diopside-type CaMgGe2O6, vanadium-on-Ge substitution; ML-r2SCAN with HSE06 band edges (remark: further charges may be stable); donor level (+1/0) above Ev: 3.2 eV
ZrOSe [P213], Se on O's site; ML-r2SCAN with HSE06 band edges (remark: further charges may be stable); donor level (+1/0) above Ev: 0.5 eV
BiInS3 [P2_1/m], F_S; ML-HSE06 hybrid DFT (remark: further charges may be stable); donor level (+1/0) above Ev: 1.9 eV
C6H8CuIN2 [P21/c], interstitial C; ML-r2SCAN with HSE06 band edges (remark: further charges may be stable); donor level (+1/0) above Ev: 0.6 eV
AgCu2PSe4 [I-42m], Ni_Cu; ML-HSE06 hybrid DFT (remark: further charges may be stable); donor level (+1/0) above Ev: 0.4 eV
Sc2VTe3 [C2/m], N_Te; ML-r2SCAN with HSE06 band edges (remark: further charges may be stable); donor level (+1/0) above Ev: 0.1 eV
tungsten tetrabromide oxide [I4], S_Br; ML-r2SCAN+rVV10 with HSE06 band edges (remark: further charges may be stable); donor level (+1/0) above Ev: 0.8 eV
BaGaON [Pca21], C on O's site; ML-r2SCAN with HSE06 band edges (remark: further charges may be stable); donor level (+1/0) above Ev: 1.2 eV
K4FeTe3 [P-6m2], Cr_Fe; ML-DD-RSH-CAM (remark: further charges may be stable); donor level (+1/0) above Ev: 0.8 eV
Ba2V2TeO9 [P-1], Te_Ba; ML-r2SCAN with HSE06 band edges (remark: further charges may be stable); donor level (+1/0) above Ev: 2.6 eV
BiGa31O48 [P1], Ga_Bi; ML-HSE06 hybrid DFT (remark: further charges may be stable); donor level (+1/0) above Ev: 0.6 eV
Cs4Cd3H10 [Cmce], Cd_i; ML-HSE06 hybrid DFT (remark: further charges may be stable); donor level (+1/0) above Ev: 2.1 eV